Rough figures, taken from calculations and perturbed at random

Formula, Space group, System, Theory, Remark, Result
"zircon, ZrSiO4", -, La on Zr's site next to a vacancy of O, approximate HSE06, -, +2/+1 charge-state transition energy above the VBM 0.28 eV
Ru, P63/mmc, "Ti on the Ru site paired with a Ru vacancy, hcp", approximate r2SCAN, -, migration barrier (in all three dimensions) 2.03 eV
beta-Si3N4, P63/m, Si_N-V_N complex, approximate HSE06, -, "complex binding energy, Si_N(+1) + v_N(-1) → Si_N–v_N(0) 2.66 eV"
wurtzite AlN, -, Zn on the Al site next to the Al vacancy, approximate HSE06, Zn_Al–v_Al can rearrange into a lower defect; v_Al can rearrange into a lower defect, energy gain upon Zn_Al(-1) + v_Al(0) → Zn_Al–v_Al(-1) 0.24 eV
HfO2, -, "interstitially diffusing Zr with charge +4, monoclinic", approximate r2SCAN, -, energy barrier for diffusion (excluding formation) (along [1 0 0]) 2.49 eV
quartz-type GeO2, -, vacancy of Ge next to interstitial H, approximate HSE06, v_Ge–H_i can rearrange into a lower defect, transition level for 0/-1 relative to the VBM 3.54 eV
HfZrO4, Pc, "Ta on the Hf site paired with substitutional Y on the Zr sublattice, an ordered alloy", approximate HSE06, -, E_B (neutral) 4.1 eV
4H-SiC, P63mc, nearest-neighbor pair of a Be atom occupying a Si site and substitutional Be on the Si sublattice, approximate HSE06, Be_Si–Be_Si can rearrange into a lower defect, energy of the -2/-3 transition below the conduction band bottom 1.6 eV